Approximate values: calculated results with some random noise added.

Q: What is the approximate HSE06 valence band discontinuity ΔEv (positive if higher in Ge) for the interface of Ge on Si(111)? A: 0.92 eV.
With approximate r2SCAN, the valence band discontinuity ΔEv (positive if higher in AlAs) for the interface of AlAs on GaAs(001) is -0.51 eV.
The approximate HSE06 result for the valence band discontinuity ΔEv (positive if higher in AlAs) of the junction between the AlAs layer and the underlying (001)-oriented GaAs is about -0.52 eV.
With approximate r2SCAN, the valence band discontinuity ΔEv (positive if higher in GaP) for the GaP-on-Si(001) heterojunction is about -0.6 eV.
The approximate r2SCAN prediction for the valence band discontinuity ΔEv (positive if higher in In0.5Al0.5As) of the junction between the In0.5Al0.5As layer and the underlying (001)-oriented In0.5Ga0.5As is about 0.04 eV.
